Crystal	Theory	Remark	Electron barrier from the first layer into the second [eV]
Al0.1875Ga0.8125Sb/InP on AlP(001)	ML-HSE06+SOC	this method failed a lab check	-0.04
In0.8125Al0.1875As/In0.5Ga0.5P0.3125Sb0.6875 on In0.55Ga0.45As(001)	ML-HSE06+SOC	this method failed a lab check	0.44
InP<sub>0.4375</sub>As<sub>0.5625</sub>/In<sub>0.1875</sub>Al<sub>0.8125</sub>As<sub>0.8125</sub>Sb<sub>0.1875</sub> heterostructure grown on InP(110)	ML-HSE06+SOC	this method failed a lab check	0.81
ZnSe/Al0.25Ga0.75As on InP(001)	ML-HSE06+SOC	this method failed a lab check	-0.10
Al<sub>0.9375</sub>In<sub>0.0625</sub>P/CdS heterostructure grown on GaAs(001)	ML-HSE06+SOC	this method failed a lab check	-0.52
InP/Ga<sub>0.9375</sub>In<sub>0.0625</sub>As heterostructure grown on InP(001)	ML-HSE06+SOC	this method failed a lab check	-0.16
InAs/In<sub>0.6875</sub>Al<sub>0.25</sub>Ga<sub>0.0625</sub>P<sub>0.375</sub>Sb<sub>0.625</sub> heterostructure grown on GaSb(110)	ML-HSE06+SOC	this method failed a lab check	0.83
Ga<sub>0.25</sub>Al<sub>0.75</sub>As/In<sub>0.5625</sub>Al<sub>0.25</sub>Ga<sub>0.1875</sub>As<sub>0.8125</sub>P<sub>0.1875</sub> heterostructure grown on GaAs(001)	ML-HSE06+SOC	this method failed a lab check	-0.35
Ga<sub>0.5625</sub>In<sub>0.4375</sub>As/In<sub>0.25</sub>Al<sub>0.625</sub>Ga<sub>0.125</sub>As<sub>0.375</sub>Sb<sub>0.625</sub> heterostructure grown on InP(001)	ML-HSE06+SOC	this method failed a lab check	0.97
In0.625Ga0.375As/In0.875Ga0.125P on In0.375Al0.625As(001)	ML-HSE06+SOC	this method failed a lab check	0.40
Ga<sub>0.1875</sub>In<sub>0.8125</sub>As/In<sub>0.4375</sub>Al<sub>0.5625</sub>As<sub>0.375</sub>P<sub>0.625</sub> heterostructure grown on InP(001)	ML-HSE06+SOC	this method failed a lab check	0.84
Ga<sub>0.5625</sub>In<sub>0.4375</sub>As/Al<sub>0.75</sub>In<sub>0.25</sub>As heterostructure grown on ZnS<sub>0.3125</sub>Te<sub>0.6875</sub>(001)	ML-HSE06+SOC	this method failed a lab check	0.79
In<sub>0.0625</sub>Al<sub>0.4375</sub>Ga<sub>0.5</sub>N/In<sub>0.125</sub>Al<sub>0.5</sub>Ga<sub>0.375</sub>N heterostructure grown on GaN(0001)	ML-HSE06+SOC	this method failed a lab check	-0.12
GaP<sub>0.1875</sub>As<sub>0.8125</sub>/In<sub>0.0625</sub>Ga<sub>0.9375</sub>As<sub>0.0625</sub>P<sub>0.9375</sub> heterostructure grown on GaAs(001)	ML-HSE06+SOC	this method failed a lab check	0.00
GaP<sub>0.3125</sub>As<sub>0.6875</sub>/In<sub>0.125</sub>Ga<sub>0.875</sub>As<sub>0.875</sub>Sb<sub>0.125</sub> heterostructure grown on In<sub>0.5625</sub>Al<sub>0.4375</sub>P(001)	ML-HSE06+SOC	this method failed a lab check	-0.30
In<sub>0.25</sub>Ga<sub>0.75</sub>As<sub>0.1875</sub>Sb<sub>0.8125</sub>/In<sub>0.375</sub>Ga<sub>0.625</sub>As<sub>0.0625</sub>P<sub>0.9375</sub> heterostructure grown on GaSb(001)	ML-HSE06+SOC	this method failed a lab check	-0.14
Al<sub>0.75</sub>In<sub>0.25</sub>As/Al<sub>0.9375</sub>Ga<sub>0.0625</sub>As<sub>0.9375</sub>Sb<sub>0.0625</sub> heterostructure grown on InP(001)	ML-HSE06+SOC	this method failed a lab check	-0.15
In<sub>0.8125</sub>Ga<sub>0.1875</sub>As<sub>0.75</sub>P<sub>0.25</sub>/Al<sub>0.125</sub>Ga<sub>0.875</sub>As<sub>0.5625</sub>Sb<sub>0.4375</sub> heterostructure grown on GaAs<sub>0.75</sub>Sb<sub>0.25</sub>(001)	ML-HSE06+SOC	this method failed a lab check	0.62
In<sub>0.4375</sub>Al<sub>0.1875</sub>Ga<sub>0.375</sub>P/GaSb<sub>0.4375</sub>P<sub>0.5625</sub> heterostructure grown on InP(001)	ML-HSE06+SOC	this method failed a lab check	0.03
In0.5625Al0.0625Ga0.375As/Hg0.1875Zn0.6875Cd0.125Se on InP(001)	ML-HSE06+SOC	this method failed a lab check	0.14
In0.8125Ga0.1875P/Al0.125Ga0.875As on InP(110)	ML-HSE06+SOC	this method failed a lab check	-0.15
GaSb<sub>0.8125</sub>As<sub>0.1875</sub>/In<sub>0.4375</sub>Al<sub>0.0625</sub>Ga<sub>0.5</sub>P heterostructure grown on Al<sub>0.5</sub>Ga<sub>0.5</sub>As(001)	ML-HSE06+SOC	this method failed a lab check	0.08
Zn<sub>0.6875</sub>Mg<sub>0.3125</sub>O/Mg<sub>0.0625</sub>Cd<sub>0.25</sub>Zn<sub>0.6875</sub>O heterostructure grown on CdO(0001)	ML-HSE06+SOC	this method failed a lab check	-0.74
In<sub>0.3125</sub>Al<sub>0.6875</sub>As<sub>0.6875</sub>Sb<sub>0.3125</sub>/In<sub>0.1875</sub>Al<sub>0.5625</sub>Ga<sub>0.25</sub>As heterostructure grown on GaSb(001)	ML-HSE06+SOC	this method failed a lab check	-0.23